The following values are all machine-learning estimates of the named functional's results, rather than calculations or measurements. Some random noise has been added.

The complex binding energy (sum of the two neutral formation energies minus that of the neutral pair) for the nearest-neighbour configuration of an interstitial Zr atom and interstitial Cu in SiGe, according to ML-estimated HSE06, is 1.0 eV.
The ML-estimated HSE06 defect-pair binding energy (all species neutral, positive for attraction) for the Fe interstitial directly beside the Ba_Si substitutional defect in β-Si3N4 is 7.14 eV.
The ML-estimated HSE06 result for the defect binding energy (pair and separate parts all uncharged, positive means bound) of S on the Mo sublattice as a nearest neighbour of one Co atom adsorbed on the sheet in monolayer MoTe2 is 2.34 eV.
The relaxed interfacial work of separation that ML-estimated r2SCAN+rVV10 assigns to Ag(001) bonded to Ti-ended Mn5Si3-type Ti5Si3(0001) with 0.42 ML of Cl in between (remark: this method has passed no lab check, and failed one on pairs that react) is about 0.6 J/m².
We consider a film of Tl(0001) on TaN(110) (rock salt structure) with 7.3e14 N atoms per square centimetre at the interface (remark: this method has passed no lab check, and failed one on pairs that react), for which the ML-estimated r2SCAN+rVV10 interfacial work of separation is 0.7 J/m².
Within the ML-estimated r2SCAN approximation, the work of adhesion (energy per area to part the interface into relaxed surfaces, leaving the impurity where the energy is lower) for Pt(111) on B-ended aluminium diboride-type TiB2(0001) with 1/4 ML of S between them (remark: not checked against measurements) takes the value about 1.57 J/m2.
This section concerns a vacant Se site directly beside the Mg_Zn substitutional defect in ZnSe, whose binding energy (drop in energy from two distant neutral defects to one neutral pair) in ML-estimated HSE06 is 0.97 eV.
Entry for the K(110)/Ti-ended 211 MAX-type Ti2AlN(0001) stack with 2.6e14 atoms/cm² of B between the layers (remark: not checked against measurements): ML-estimated r2SCAN film-substrate work of separation (including relaxation, with the impurity remaining on the surface where it is more stable) = 0.72 J/m2.
With ML-estimated r2SCAN+rVV10, the film-substrate work of separation (including relaxation, with the impurity remaining on the surface where it is more stable) for Sb(0001) on TaSi2(10-11) (C40 structure) with C at 1.90 monolayer coverage where the two meet (remark: this method has passed no lab check, and failed one on pairs that react) is about 0.62 J/m2.
For the relaxed work of separation (cost per unit area of detaching the film, with the impurity on the more favourable face) for an overlayer of Ru(0001) on B-ended ZrB2(0001) (aluminium diboride structure) with 6.4 atoms/nm² of P at the buried interface (remark: not checked against measurements), the ML-estimated r2SCAN value is 1.8 J/m².
Evaluating the binding energy (energy released when two neutral defects form a neutral pair) for the 1NN complex of H substituting for O with an empty Be lattice site in BeO with ML-estimated HSE06 gives 2.45 eV.
ML-estimated r2SCAN | the Os (hcp)/Si(110) interface with a single Cu interstitial (remark: an idealized interface) | dopant segregation energy (positive if the dopant prefers the semiconductor interior to every interface site) | -1.40 eV
For the association energy (energy released on pairing, with all species neutral) for an extra Zr atom between lattice sites and P substituting for O in adjacent positions in the quartz-type GeO2 lattice, the ML-estimated HSE06 value is 2.3 eV.
The interface segregation energy (lowest-energy interface site minus semiconductor bulk site) for the B_i defect sitting between the Ta film and the Si(110) surface (remark: an idealized interface), according to ML-estimated r2SCAN, is -3.51 eV.
This section concerns the first-neighbour pair formed by a single S atom replacing Si and the Zn interstitial in SiGe, ordered as zinc blende (the real alloy is random) (remark: all defects neutral), whose defect-pair binding energy in ML-estimated HSE06 is 1.9 eV.
According to ML-estimated r2SCAN, the relaxed separation energy per unit area for the Pt(111)/La2O3(0001) (A-type sesquioxide structure) stack with H at an areal density of 4.3 nm^-2 between the layers (remark: not checked against measurements) equals about 0.9 J/m².
System: an interstitial Zn atom and Ru at a site normally held by Ge side by side in SiGe, ordered as zinc blende (the real alloy is random); functional: ML-estimated HSE06; complex binding energy (sum of the two neutral formation energies minus that of the neutral pair): 1.9 eV.
